silver metagermanate [P2₁2₁2₁, No. 19], lithium at an interstitial site (Liᵢ) by ML-DD-RSH-CAM (remark: further charges may be stable) => transition level above valence band (+1/0) 2.12 eV